Estimated by a model fitted to DFT

## CuPd (110)/WSi₂ (001)
ML-estimated r²SCAN+rVV10 results
remark: this method has passed no lab check, and failed one on pairs that react
interfacial work of separation: 4.02 J m⁻²